Estimated by a model fitted to DFT

Q: What does ML-estimated r2SCAN+rVV10 give for cubic TmIn$_{3}$(110)/cubic SnF$_{3}$(100) (remark: this method failed a lab check: work of separation)?
A: The work of separation W$_{sep}$ is 1.9 J/m².

Task: estimate the ML-estimated r2SCAN+rVV10 result for monoclinic NbTe$_{2}$(20$\bar{1}$)/hexagonal Hf(0001).
Answer: work of separation W$_{sep}$ 2.12 J/m²

Task: estimate the ML-estimated r2SCAN+rVV10 result for the interface between Au(001) and YB-terminated YB$_{2}$(11$\bar{2}$1) (remark: this method has passed no lab check, and failed one on pairs that react).
Answer: work of separation W$_{sep}$ 2.71 J/m²

Q: What does ML-estimated r2SCAN+rVV10 give for tetragonal Ir$_{3}$Si(001)/tetragonal Y$_{2}$BiO$_{2}$(101)?
A: The work of separation W$_{sep}$ is 2.27 J/m².

Task: estimate the ML-estimated r2SCAN+rVV10 result for cubic Li(100)/orthorhombic AlGaN$_{2}$(010) [wurtzite (10-10)] (remark: this method failed a lab check: work of separation).
Answer: work of separation W$_{sep}$ 1.85 J/m²

Q: What does ML-estimated r2SCAN+rVV10 give for tetragonal TiAl$_{3}$(101)/orthorhombic PbO(100) (remark: this method failed a lab check: work of separation)?
A: The work of separation W$_{sep}$ is 0.83 J/m².

Q: What does ML-estimated r2SCAN+rVV10 give for cubic Nb$_{3}$Al$_{2}$C(100)/tetragonal AuI(001) (remark: this method failed a lab check: work of separation)?
A: The work of separation W$_{sep}$ is 1.19 J/m².

Q: What does ML-estimated r2SCAN+rVV10 give for cubic ErAs(100)/cubic SrTiO$_{3}$(100) (remark: this method failed a lab check: work of separation)?
A: The work of separation W$_{sep}$ is 2.05 J/m².

Task: estimate the ML-estimated r2SCAN+rVV10 result for orthorhombic ScGe(010)/orthorhombic Ru$_{5}$Si$_{3}$(110).
Answer: work of separation W$_{sep}$ 3.91 J/m²

Task: estimate the ML-estimated r2SCAN+rVV10 result for rhombohedral PdCoO$_{2}$(0001)/trigonal AlPO$_{4}$(10$\bar{1}$0) (remark: this method failed a lab check: work of separation).
Answer: work of separation W$_{sep}$ 1.26 J/m²

Q: What does ML-estimated r2SCAN+rVV10 give for Pm-3m ThRh3(111) on I4/mmm In(001)?
A: The work of separation W$_{sep}$ is 2.87 J/m².

Q: What does ML-estimated r2SCAN+rVV10 give for tetragonal Ta$_{2}$Si(211)/tetragonal WSi$_{2}$(001)?
A: The work of separation W$_{sep}$ is 3.88 J/m².